Calculated results with some random noise added

HfO2 (space group Pca21), yttrium in place of one hafnium atom beside silicon on the hafnium site | approximate HSE06 | defect-pair binding energy for Si_Hf(0) + Y_Hf(-1) → Si_Hf–Y_Hf(-1) -0.19 eV